Machine-learning estimates, not calculations

At the ML-estimated r²SCAN+rVV10 level, Pm-3m SrZrO3(100) on Pnnm CaCl2(100) shows a work of separation (WoS) of 0.8 J m⁻².
At the ML-estimated r²SCAN+rVV10 level, a film of orthorhombic YGe (001) on cubic TmMg (100) shows a work of separation (WoS) of 2.07 J m⁻².